# ML estimates for materials that may not exist

ML-r2SCAN run on Ta3LiO8 in Ibam, neutral V_{O}, O-rich limit finished: formation energy = 5.65 eV
ML-r2SCAN run on CuCa2N in Cmcm, neutral V_{N}, N-rich limit finished: formation energy = 1.76 eV
ML-r2SCAN run on Mn3Fe2IrPt12Au6 in P4/mmm, neutral Mn vacancy, Mn-rich finished: formation energy = 2.24 eV
ML-r2SCAN run on Pb2Mn3ScTe8 in C2/m, neutral Te vacancy, Te-rich finished: formation energy = 0.97 eV
ML-r2SCAN+rVV10 run on Ba4NiO6 in R-3c, neutral O vacancy, O-rich finished: formation energy = 2.42 eV
ML-r2SCAN+U run on TiNiBi2O6 in R3, neutral V_{O}, O-rich limit finished: formation energy = 4.13 eV
ML-r2SCAN+U run on Mg6CuO8 in Fm-3m, neutral Cu vacancy, Cu-rich finished: formation energy = 5.97 eV
ML-r2SCAN run on FeSc2As3Si4 in Pnma, neutral V_{Sc}, Sc-rich limit finished: formation energy = 3.98 eV
ML-r2SCAN run on ThSiS4 in P2_1/c, neutral V_{S}, S-rich limit finished: formation energy = 2.40 eV
ML-r2SCAN run on Ti2GeO6 in P4_2/mnm, neutral V_{O}, O-rich limit finished: formation energy = 4.47 eV
ML-r2SCAN run on Nb2MgO6 in Pnma, neutral V_{Mg}, Mg-rich limit finished: formation energy = 9.69 eV
ML-r2SCAN run on Mn4LaGe2 in P4_2/mnm, neutral V_{Ge}, Ge-rich limit finished: formation energy = 2.64 eV
ML-r2SCAN+rVV10 run on SnAl2Se4 in C2/m, neutral V_{Al}, Al-rich limit finished: formation energy = 2.15 eV
ML-r2SCAN+rVV10 run on Mg3KCs2P3 in P4/nmm, neutral V_{Mg}, Mg-rich limit finished: formation energy = 3.53 eV
ML-r2SCAN run on Pt2Ti2La in P4/nmm, neutral V_{Pt}, Pt-rich limit finished: formation energy = 3.35 eV
ML-r2SCAN run on Ta3TmO9 in P2_1/m, neutral V_{Tm}, Tm-rich limit finished: formation energy = 15.02 eV